Estimates for ideal, clean interfaces

{"formula": "NbIr(100) [P4/mmm]/Sr₂Nb₂O₇(010) [Cmc2₁] interface", "xc": "estimated r2SCAN+rVV10", "remark": "this method failed a lab check: work of separation", "W_sep [J/m²]": 2.74}
{"formula": "Sb₂S₃(100) [Pnma]/CaGeN₂(001) [I4̄2d] interface", "xc": "estimated r2SCAN+rVV10", "W_sep [J/m²]": 0.85}
{"formula": "Co₂B(110) [I4/mcm]/MgB₂(0001) [P6/mmm] interface", "xc": "estimated r2SCAN+rVV10", "W_sep [J/m²]": 5.26}
{"formula": "P63/mmc Re(0001) on P-421m BaSe3(100)", "xc": "estimated r2SCAN+rVV10", "remark": "this method failed a lab check: work of separation", "W_sep [J/m²]": 3.01}
{"formula": "Ir(111) [Fm3̄m]/ZrIr₃(111) [Pm3̄m] interface", "xc": "estimated r2SCAN+rVV10", "W_sep [J/m²]": 5.89}
{"formula": "Fd-3m Y2Ti2O7(110) on Fm-3m Rb2Te(110)", "xc": "estimated r2SCAN+rVV10", "W_sep [J/m²]": 0.54}
{"formula": "FeCo(110) [Pm3̄m]/CuInSe₂(101) [I4̄2d] interface", "xc": "estimated r2SCAN+rVV10", "remark": "this method failed a lab check: work of separation", "W_sep [J/m²]": 1.99}
{"formula": "Pt(001) on a HfN(110) substrate", "xc": "estimated r2SCAN+rVV10", "remark": "this method has passed no lab check, and failed one on pairs that react", "W_sep [J/m²]": 4.55}
{"formula": "AgLaOS(102) [P4/nmm]/Sb₂Se₃(100) [Pnma] interface", "xc": "estimated r2SCAN+rVV10", "W_sep [J/m²]": 0.62}
{"formula": "Bi₄Se₃(0001) [R3̄m]/BaMg₂P₂(0001) [P3̄m1] interface", "xc": "estimated r2SCAN+rVV10", "remark": "this method failed a lab check: work of separation", "W_sep [J/m²]": 0.68}
{"formula": "P63/mmc PdTe(10-10) on Fm-3m ErSb(100)", "xc": "estimated r2SCAN+rVV10", "W_sep [J/m²]": 0.73}
{"formula": "Mg(0001) on a Zr-terminated ZrB₂(0001) substrate", "xc": "estimated r2SCAN+rVV10", "remark": "this method has passed no lab check, and failed one on pairs that react", "W_sep [J/m²]": 2.39}
{"formula": "NbIr₃(110) [Pm3̄m]/VNi₃(101) [I4/mmm] interface", "xc": "estimated r2SCAN+rVV10", "W_sep [J/m²]": 6.47}
{"formula": "ScRh₃(110) [Pm3̄m]/LaGaO₃(001) [Pnma] interface", "xc": "estimated r2SCAN+rVV10", "remark": "this method failed a lab check: work of separation", "W_sep [J/m²]": 1.92}
{"formula": "TiRe(110) [Pm3̄m]/K(111) [Im3̄m] interface", "xc": "estimated r2SCAN+rVV10", "W_sep [J/m²]": 1.18}
{"formula": "I-42d CuAlTe2(001) on I4/mmm Ba2ZrO4(001)", "xc": "estimated r2SCAN+rVV10", "W_sep [J/m²]": 0.46}
{"formula": "Zr₅Si₃(0001) [P6₃/mcm]/HfTe₅(010) [Cmcm] interface", "xc": "estimated r2SCAN+rVV10", "W_sep [J/m²]": 1.89}
{"formula": "Pd(001) on V2O5(001) (shcherbinaite structure)", "xc": "estimated r2SCAN+rVV10", "remark": "this method failed a lab check: a work of adhesion's change between two substrates", "W_sep [J/m²]": 0.98}
{"formula": "Cr₃C₂(101) [Pnma]/ScAl₃(100) [Pm3̄m] interface", "xc": "estimated r2SCAN+rVV10", "W_sep [J/m²]": 3.66}
{"formula": "I4/mcm CoSn2(100) on P63/mmc Tc(10-10)", "xc": "estimated r2SCAN+rVV10", "W_sep [J/m²]": 2.81}
{"formula": "ErSb(100) [Fm3̄m]/BaMoO₃(100) [Pm3̄m] interface", "xc": "estimated r2SCAN+rVV10", "W_sep [J/m²]": 1.5}
{"formula": "Nb(110) on a Hf-terminated HfB₂(0001) substrate", "xc": "estimated r2SCAN+rVV10", "remark": "this method has passed no lab check, and failed one on pairs that react", "W_sep [J/m²]": 4.66}
{"formula": "CoSn₂(100) [I4/mcm]/MoTe₂(001) [P2₁/m] interface", "xc": "estimated r2SCAN+rVV10", "W_sep [J/m²]": 0.57}
{"formula": "Pnma PtSi(100) on P63/mmc Ti3Al(10-10)", "xc": "estimated r2SCAN+rVV10", "W_sep [J/m²]": 4.01}
{"formula": "P4/nmm TaMoN(001) on I-4 Ni3P(110)", "xc": "estimated r2SCAN+rVV10", "W_sep [J/m²]": 2.16}
{"formula": "RuO₂(110) [P4₂/mnm]/Pd(111) [Fm3̄m] interface", "xc": "estimated r2SCAN+rVV10", "W_sep [J/m²]": 1.83}
{"formula": "In(101) [I4/mmm]/CrO₂(101) [P4₂/mnm] interface", "xc": "estimated r2SCAN+rVV10", "W_sep [J/m²]": 1.25}
{"formula": "NaMgF₃(001) [Pnma]/GaSb(110) [F4̄3m] interface", "xc": "estimated r2SCAN+rVV10", "W_sep [J/m²]": 0.28}
{"formula": "Ru(0001) on a CaCO₃(101̄4) substrate", "xc": "estimated r2SCAN+rVV10", "remark": "this method failed a lab check: a work of adhesion's change between two substrates", "W_sep [J/m²]": 0.85}
{"formula": "V₃Sb(111) [Pm3̄n]/CuAl(001) [C2/m] interface", "xc": "estimated r2SCAN+rVV10", "W_sep [J/m²]": 3.33}
{"formula": "LaZn₅(112̄1) [P6/mmm]/RbI(110) [Fm3̄m] interface", "xc": "estimated r2SCAN+rVV10", "remark": "this method failed a lab check: work of separation", "W_sep [J/m²]": 0.4}
{"formula": "Pm-3m FeNi3(100) on Pnma Ni2Si(001)", "xc": "estimated r2SCAN+rVV10", "W_sep [J/m²]": 4.75}